# ML estimates for known or invented materials (not calculations)

ML-r2SCAN+rVV10 run on glassy Al22Ga18O60 (remark: a learned potential made the glass) finished: E_form = -2.7 eV/atom